Approximate values: calculated results with some random noise added.

If you need the association energy (F_O⁺¹ + Ga_Al⁰ -> (F_O–Ga_Al)⁺¹, positive means attraction) for the F–Ga complex (F_O–Ga_Al) in α-Al2O3 (R-3c), approximate DFT-r2SCAN gives about 0.3 eV.
For reference, the approximate DFT-HSE06 metastable (+2/+1) defect level below the bottom of the conduction band for O on As's site next to O on As's site in zinc-blende GaAs (F-43m) is about 0.4 eV.
For the 4H-SiC–Si0.9Ti0.1O1.22N0.52 interface (remark: a learned potential made the glass; this method failed a lab check: barrier for electrons), approximate r2SCAN with hybrid band edges gives the ΔE_c (Si0.9Ti0.1O1.22N0.52 relative to 4H-SiC) as 1.86 eV.
Going by approximate DFT-HSE06, the association energy (neutral pair from neutral constituents, positive means attraction) for the B–F complex (B_C–F_i) in 4H-SiC should be about 2.8 eV.
In the approximate PBE0 description of the Si–vacancy complex (Si_Hf–V_Zr) in monoclinic ordered Hf0.5Zr0.5O2 (Pc, an ordered alloy) (remark: the host may rearrange around Si_Hf–v_Zr(-1); Si_Hf–v_Zr can rearrange into a lower defect; the host may rearrange around v_Zr(-1); v_Zr can rearrange into a lower defect), the association energy (Si_Hf⁰ + V_Zr⁻¹ -> (Si_Hf–V_Zr)⁻¹, positive means attraction) is 0.94 eV.
We report the approximate DFT-HSE06 association energy (Al_Zr⁻¹ + Si_Hf⁻¹ -> (Al_Zr–Si_Hf)⁻², positive means attraction) for Al on Zr's site next to Si on Hf's site in HfZrO4 (Pc, an ordered alloy) (remark: some electrons of Al_Zr–Si_Hf(-2) may be the host's own) as -0.07 eV.
Turning to W on Hf's site next to interstitial H in monoclinic HfO2 (P21/c), the approximate DFT-HSE06 (+1/0) defect level above the top of the valence band amounts to 3.77 eV.
Density functional theory with approximate DFT-r2SCAN puts the Q (diffusion) for W-vacancy-assisted migration of W-site In in bcc W at 4.61 eV.
Note on the W Σ13(510) GB + P_i (site 3): per-defect segregation energy with approximate r2SCAN (VASP, on a learned potential's structure, coarse mesh) is -1.76 eV.
